These calculated values have been blurred a little, so none is exact

approximate hybrid DFT (HSE06) run on wurtzite aluminum nitride (P63mc, hexagonal), B_Al-Hf_Al pair finished: Eb ((B_Al-Hf_Al)^{0} formed from B_Al^{0} + Hf_Al^{0}, energy released on pairing) = 0.64 eV
approximate hybrid DFT (HSE06) run on diamond cubic silicon (Fd-3m, cubic), Ge_Si-Ni_i pair (remark: Ge_Si–Ni_i(+1) is lower with its parts further apart) finished: Eb ((Ge_Si-Ni_i)^{1+} formed from Ge_Si^{0} + Ni_i^{0} + h⁺, energy released on pairing) = 0.15 eV
approximate hybrid DFT (HSE06) run on monoclinic zirconia, Ca_Zr-Ca_Zr pair finished: Eb ((Ca_Zr-Ca_Zr)^{4-} formed from Ca_Zr^{2-} + Ca_Zr^{2-}, energy released on pairing) = -0.37 eV
approximate hybrid DFT (HSE06) run on β-silicon nitride, P_Si-Si_N pair (remark: P_Si–Si_N(+2) can rearrange into a lower defect; the host may rearrange around P_Si–Si_N(+2); P_Si–Si_N can rearrange into a lower defect) finished: Eb ((P_Si-Si_N)^{2+} formed from P_Si^{1+} + Si_N^{1+}, energy released on pairing) = 0.33 eV
approximate hybrid DFT (HSE06) run on h-boron nitride (P63/mmc, hexagonal), Be_B-Si_B pair finished: Eb ((Be_B-Si_B)^{0} formed from Be_B^{1-} + Si_B^{1+}, energy released on pairing) = 0.97 eV
approximate hybrid DFT (HSE06) run on monoclinic HfO2 (P21/c), In on Hf's site next to Mg on Hf's site (remark: the host may rearrange around In_Hf–Mg_Hf(+1); the host may rearrange around In_Hf–Mg_Hf(0)) finished: Ec − ε(1+/0) = 4.89 eV
approximate hybrid DFT (HSE06) run on HfZrO4 (HZO) (Pc, monoclinic), La_Zr-N_O pair, alloy in an ordered configuration finished: Eb (neutral pair from neutral constituents, energy released on pairing) = 1.9 eV
approximate hybrid DFT (HSE06) run on alpha-quartz silica (P3221, trigonal), Al_Si-Al_Si pair finished: Eb ((Al_Si-Al_Si)^{0} formed from Al_Si^{0} + Al_Si^{0}, energy released on pairing) = 0.69 eV